Learned estimates of DFT results for known or invented materials (not calculations):

Ba2PdZn in Amm2 | ML-r2SCAN | ωp: 3.06 eV
orthorhombic In2Gd5O2 in Imma | ML-r2SCAN | ωp: 1.70 eV